Ge2Sb1.85In0.15Te4Se exhibits an ML-estimated band gap of 0.80 electron-volts. The ML-estimated band gap of Sr₅Ta₃.₄Nb₀.₆O₁₅ is of order 4.4 eV.